{"formula": "Lu5GaS9", "sg": "P-1", "case": "Mn on Ga's site", "xc": "ML-r2SCAN with HSE06 band edges", "remark": "further charges may be stable", "ε(0/−1) − Ev [eV]": 1.19}